Estimates from a network trained on simulations for real and hypothetical materials (not calculations)

[ML-r2SCAN+rVV10 with HSE06 band edges] monolayer HfSe2 on In(001) (remark: this method failed a lab check): electron barrier = 0.2 eV
[ML-r2SCAN+rVV10 with HSE06 band edges] Ga (010) contact to 1L-Bi2Te3 (remark: this method failed a lab check): electron barrier = -0.7 eV